Rough figures, taken from calculations and perturbed at random

InGaZnO4 (space group P2/m), Ca migration by the interstitial mechanism, ordered crystalline, charge +2
functional: approximate DFT-HSE06
Em along [0 1 0]: 1.4 eV

diamond cubic Si (space group Fd-3m), Sn on Si's site next to interstitial F
functional: approximate DFT-HSE06
pairing energy (energy cost of separating the pair) for neutral defects: 0.27 eV

h-BN (space group P63/mmc), O on N's site next to O on N's site
functional: approximate DFT-HSE06
E(+/0) - E_VBM: 3.29 eV

monoclinic zirconia, (N_O + Al_Zr) complex
functional: approximate DFT-HSE06
remark: Al_Zr–N_O(+6) has rearranged away from the named sites; Al_Zr–N_O(+6) may not be converged; the host may rearrange around Al_Zr(+1)
pairing energy (energy cost of separating the pair) for Fermi level at the host's own trapped hole's level: 3.07 eV

baddeleyite-type hafnium oxide, (Hᵢ + Ba_Hf) complex
functional: approximate DFT-HSE06
remark: the host may rearrange around Ba_Hf(0)
pairing energy (energy cost of separating the pair) for neutral defects: 4.3 eV

MgO (magnesium oxide), (Va_O + Va_Mg) complex
functional: approximate DFT-HSE06
pairing energy (energy cost of separating the pair) for EF at midgap: 1.74 eV

wurtzite GaN (space group P63mc), Be on Ga's site next to S on N's site
functional: approximate DFT-HSE06
pairing energy (energy cost of separating the pair) for Be_Ga⁻ + S_N⁺ ⇌ (Be_Ga–S_N)⁰: 1.07 eV

3C-silicon carbide (space group F4̄3m), (P_Si + B_Si) complex
functional: approximate DFT-HSE06
pairing energy (energy cost of separating the pair) for neutral defects: 2.13 eV

HfZrO₄ (HZO) (space group Pc), (W_Hf + Ga_Hf) complex, alloy with ordered site occupancy
functional: approximate DFT-HSE06
remark: a level of Ga_Hf–W_Hf may be missing
pairing energy (energy cost of separating the pair) for Ga_Hf⁻ + W_Hf⁰ ⇌ (Ga_Hf–W_Hf)⁻: 0.06 eV

ZnO (zinc oxide), (Liᵢ + Ag_Zn) complex
functional: approximate DFT-HSE06
pairing energy (energy cost of separating the pair) for Ag_Zn⁻ + Liᵢ⁺ ⇌ (Ag_Zn–Liᵢ)⁰: 1.25 eV

hexagonal La2O3 (space group P-3m1), F on O's site next to Hf on La's site
functional: approximate DFT-HSE06
pairing energy (energy cost of separating the pair) for Fermi level at the host's own trapped hole's level: 0.27 eV

GaAs (gallium arsenide), (Si_As + Se_As) complex
functional: approximate DFT-HSE06
pairing energy (energy cost of separating the pair) for EF at the VBM: 0.36 eV

α-Al2O3 (space group R-3c), interstitial H next to interstitial O
functional: approximate DFT-HSE06
pairing energy (energy cost of separating the pair) for Hᵢ⁺ + Oᵢ²⁻ ⇌ (Hᵢ–Oᵢ)⁻: 2.05 eV

Ga₂O₃ (gallium oxide) (space group C2/m), migration of the antimony interstitial, β-phase, 5+ charge state
functional: approximate DFT-HSE06
remark: r2SCAN's barrier changed by +0.42 eV from the smaller supercell to the larger, so it may not be converged in the cell's size; In r2SCAN a form with the displaced host atom further from the guest, or the host further rearranged, lies up to 0.7 eV below the lowest compact form; The r2SCAN search in 90 sites also met a path whose top is at only about 1.3 eV
Em along [0 0 1]: 2.53 eV

rutile tin dioxide, (Nb_Sn + Al_Sn) complex
functional: approximate DFT-HSE06
pairing energy (energy cost of separating the pair) for neutral defects: 2.81 eV

CdTe (cadmium telluride), migration of the copper interstitial, 1+ charge state
functional: approximate DFT-r2SCAN
migration barrier for 3D percolation: 0.52 eV

C (carbon) (space group Fd3̄m), (Sn_C + Si_C) complex
functional: approximate DFT-HSE06
E(+/0) - E_VBM: 1.15 eV

zircon-type hafnium silicate, (Si_Hf + B_Si) complex
functional: approximate DFT-HSE06
E(0/−) - E_VBM: 1.42 eV

Ge (germanium), migration of the gold interstitial, 1+ charge state
functional: approximate DFT-r2SCAN
migration barrier for 3D percolation: 0.5 eV

2H-WS2 (space group P63/mmc), Cl on S's site next to a vacancy of S
functional: approximate DFT-HSE06
E(+/0) - E_VBM: 0.85 eV

quartz (silica) (space group P3₂21), (Ga_Si + Al_Si) complex
functional: approximate DFT-HSE06
pairing energy (energy cost of separating the pair) for neutral defects: 0.61 eV

β-silicon nitride, (C_Si + B_Si) complex
functional: approximate DFT-HSE06
remark: some electrons of B_Si–C_Si(-4) may be the host's own; B_Si–C_Si(-4) may not be converged
E(3−/4−) - E_VBM: 4.65 eV

cubic yttrium oxide, (Hᵢ + F_O) complex
functional: approximate DFT-HSE06
pairing energy (energy cost of separating the pair) for Fermi level at the host's own trapped hole's level: -0.13 eV

AlN (aluminum nitride), (Nᵢ + Y_Al) complex
functional: approximate DFT-HSE06
pairing energy (energy cost of separating the pair) for Y_Al⁰ + Nᵢ⁺ ⇌ (Y_Al–Nᵢ)⁺: 0.01 eV